A fitted model's guesses (not calculations).

Calculations on an In0.1875Al0.125Ga0.6875As/GaP heterostructure, pseudomorphic on GaAs(001) with ML-HSE06 with spin–orbit coupling (remark: this method failed a lab check) yield an electron barrier from the first layer into the second of 0.08 eV.
With ML-HSE06 with spin–orbit coupling, we obtain for Al0.25Ga0.75Sb/In0.75Al0.25As on In0.1875Ga0.8125Sb(001) (remark: this method failed a lab check) an electron barrier from the first layer into the second of -0.74 eV.
With ML-HSE06 with spin–orbit coupling, we obtain for a GaAs/GaSb0.0625P0.9375 heterostructure, pseudomorphic on GaAs(001) (remark: this method failed a lab check) an electron barrier from the first layer into the second of 0.07 eV.
With ML-HSE06 with spin–orbit coupling, we obtain for an AlSb0.0625P0.9375/Al0.8125Ga0.1875As0.1875P0.8125 heterostructure, pseudomorphic on GaP(001) (remark: this method failed a lab check) an electron barrier from the first layer into the second of 0.18 eV.
Calculations on a Ga0.5625Al0.4375As/In0.125Al0.625Ga0.25As0.125P0.875 heterostructure, pseudomorphic on Al0.9375Ga0.0625As(001) with ML-HSE06 with spin–orbit coupling (remark: this method failed a lab check) yield an electron barrier from the first layer into the second of -0.40 eV.
Calculations on an In0.4375Al0.5Ga0.0625As/InP heterostructure, pseudomorphic on GaAs(110) with ML-HSE06 with spin–orbit coupling (remark: this method failed a lab check) yield an electron barrier from the first layer into the second of -0.20 eV.
With ML-HSE06 with spin–orbit coupling, we obtain for an AlSb0.625As0.375/InSb heterostructure, pseudomorphic on InP(001) (remark: this method failed a lab check) an electron barrier from the first layer into the second of -0.47 eV.
Calculations on GaAs0.8125P0.1875/In0.1875Al0.8125As0.125P0.875 on GaAs(001) with ML-HSE06 with spin–orbit coupling (remark: this method failed a lab check) yield an electron barrier from the first layer into the second of -0.20 eV.
With ML-HSE06 with spin–orbit coupling, we obtain for an AlSb0.3125As0.6875/MgS0.8125Se0.125Te0.0625 heterostructure, pseudomorphic on InP(001) (remark: this method failed a lab check) an electron barrier from the first layer into the second of 0.09 eV.
Calculations on CdSe/InP0.6875Sb0.3125 on GaSb(001) with ML-HSE06 with spin–orbit coupling (remark: this method failed a lab check) yield an electron barrier from the first layer into the second of 0.10 eV.
With ML-HSE06 with spin–orbit coupling, we obtain for a MgS0.4375Se0.3125Te0.25/Ga0.5In0.5As heterostructure, pseudomorphic on InP(001) (remark: this method failed a lab check) an electron barrier from the first layer into the second of -1.11 eV.
Calculations on Zn0.3125Cd0.6875Se/CdS0.875Se0.125 on GaAs0.375Sb0.625(110) with ML-HSE06 with spin–orbit coupling (remark: this method failed a lab check) yield an electron barrier from the first layer into the second of -0.09 eV.
Calculations on a Ge0.75Si0.25/Ge0.3125Si0.6875 heterostructure, pseudomorphic on Sn0.5Ge0.5(001) with ML-HSE06 with spin–orbit coupling (remark: this method failed a lab check) yield an electron barrier from the first layer into the second of -0.26 eV.
Calculations on an InSb0.125P0.875/AlSb0.4375As0.5625 heterostructure, pseudomorphic on InP(001) with ML-HSE06 with spin–orbit coupling (remark: this method failed a lab check) yield an electron barrier from the first layer into the second of 0.66 eV.
With ML-HSE06 with spin–orbit coupling, we obtain for an Al0.4375In0.5625As/In0.5625Al0.0625Ga0.375As0.5625P0.4375 heterostructure, pseudomorphic on InP(001) (remark: this method failed a lab check) an electron barrier from the first layer into the second of -0.20 eV.
With ML-HSE06 with spin–orbit coupling, we obtain for a GaSb0.75P0.25/Al0.625Ga0.375As0.125Sb0.875 heterostructure, pseudomorphic on InAs(001) (remark: this method failed a lab check) an electron barrier from the first layer into the second of 0.59 eV.